Calculated results with some random noise added

F_O–Ti_Hf in monoclinic hafnium zirconate (HfZrO4) (Pc) (ordered alloy structure) was studied in approximate HSE06 hybrid DFT, where its pairing energy (positive if bound) for F_O[+] + Ti_Hf[+] ⇌ (F_O-Ti_Hf)[2+] equals 0.1 eV.